Estimated by a model fitted to DFT

Q: What does surrogate r2SCAN+rVV10 give for the SiC$_{2}$N$_{4}$ (100)/CdAs$_{2}$O$_{6}$ (10$\bar{1}$0) interface?
A: The interface separation energy is 1.53 J/m^2.

Task: estimate the surrogate r2SCAN+rVV10 result for the AuZn (110)/Pb (111) interface.
Answer: interface separation energy 1.38 J/m^2

Q: What does surrogate r2SCAN+rVV10 give for the InBi (001)/PrMg (100) interface?
A: The interface separation energy is 1.67 J/m^2.

Q: What does surrogate r2SCAN+rVV10 give for P42/mnm TiO2(100) on I4/mcm SrS2(001)?
A: The interface separation energy is 0.88 J/m^2.

Task: estimate the surrogate r2SCAN+rVV10 result for the Na (110)/SrGeTeO$_{6}$ (11$\bar{2}$0) interface (remark: this method failed a lab check: work of separation).
Answer: interface separation energy 2.27 J/m^2

Task: estimate the surrogate r2SCAN+rVV10 result for F-43m BeTe(110) on Fd-3m Lu2Sn2O7(110).
Answer: interface separation energy 0.8 J/m^2

Q: What does surrogate r2SCAN+rVV10 give for the Au (001)/Ti-terminated Ti$_{2}$AlN (0001) (211 MAX type) interface (remark: this method has passed no lab check, and failed one on pairs that react)?
A: The work of interfacial separation per unit area is 4.43 J/m^2.

Q: What does surrogate r2SCAN+rVV10 give for Pm-3m YPt3(111) on P63/mmc Zr2InN(0001)?
A: The interface separation energy is 4.33 J/m^2.

Task: estimate the surrogate r2SCAN+rVV10 result for the WSi$_{2}$ (001)/VIr$_{3}$ (110) interface.
Answer: interface separation energy 5.08 J/m^2

Task: estimate the surrogate r2SCAN+rVV10 result for the Ta (100)/MgMoO$_{4}$ (110) interface (remark: this method failed a lab check: work of separation).
Answer: interface separation energy 2.35 J/m^2

Task: estimate the surrogate r2SCAN+rVV10 result for Pm-3n V3Sn(111) on Fm-3m Ca(111).
Answer: interface separation energy 2.19 J/m^2

Task: estimate the surrogate r2SCAN+rVV10 result for P63/mcm Sc5Si3(10-10) on R-3m RbLaO2(10-14) (remark: this method failed a lab check: work of separation).
Answer: interface separation energy 1.18 J/m^2

Q: What does surrogate r2SCAN+rVV10 give for the TaGe$_{2}$ (10$\bar{1}$0)/Fe (110) interface?
A: The interface separation energy is 3.54 J/m^2.

Q: What does surrogate r2SCAN+rVV10 give for the Cu (111)/CdZnTe$_{2}$ (100) [zincblende (110)] interface (remark: this method failed a lab check: work of separation)?
A: The interface separation energy is 1.17 J/m^2.

Task: estimate the surrogate r2SCAN+rVV10 result for the Be (0001)/Y-terminated YB$_{2}$ (11$\bar{2}$1) (aluminium diboride type) interface (remark: this method has passed no lab check, and failed one on pairs that react).
Answer: work of interfacial separation per unit area 1.71 J/m^2

Q: What does surrogate r2SCAN+rVV10 give for Im-3m Mo(110) on Fm-3m Li2Te(111) (remark: this method failed a lab check: work of separation)?
A: The interface separation energy is 0.98 J/m^2.

Q: What does surrogate r2SCAN+rVV10 give for the PrHg (110)/TaN (10$\bar{1}$1) (P$\bar{6}$2m) interface?
A: The interface separation energy is 2.47 J/m^2.

Task: estimate the surrogate r2SCAN+rVV10 result for the RuAl (111)/Ba$_{3}$In$_{2}$O$_{6}$ (001) interface (remark: this method failed a lab check: work of separation).
Answer: interface separation energy 1.74 J/m^2

Q: What does surrogate r2SCAN+rVV10 give for P63/mmc Be(0001) on P-31m CaSb2O6(11-20) (remark: this method failed a lab check: work of separation)?
A: The interface separation energy is 3.52 J/m^2.

Task: estimate the surrogate r2SCAN+rVV10 result for the V$_{3}$Si (110)/cubic LaAlO$_{3}$ (110) interface (remark: this method failed a lab check: work of separation).
Answer: interface separation energy 2.43 J/m^2

Task: estimate the surrogate r2SCAN+rVV10 result for P6/mmm YSi2(11-20) on P4mm PbTiO3(100) (remark: this method failed a lab check: work of separation).
Answer: interface separation energy 1.53 J/m^2

Task: estimate the surrogate r2SCAN+rVV10 result for the Au$_{2}$O$_{3}$ (010)/Bi$_{2}$Sn$_{2}$O$_{7}$ (110) interface.
Answer: interface separation energy 1.37 J/m^2

Q: What does surrogate r2SCAN+rVV10 give for the NiAl (110)/KCl (001) (rock salt type) interface (remark: this method failed a lab check: a work of adhesion's change between two substrates)?
A: The work of interfacial separation per unit area is 0.34 J/m^2.

Q: What does surrogate r2SCAN+rVV10 give for the TaB (111)/CoGa$_{3}$ (100) interface?
A: The interface separation energy is 3.32 J/m^2.